For Y(TlSe)3, the room-temperature ML-estimated bandgap is 1.80 electron-volts.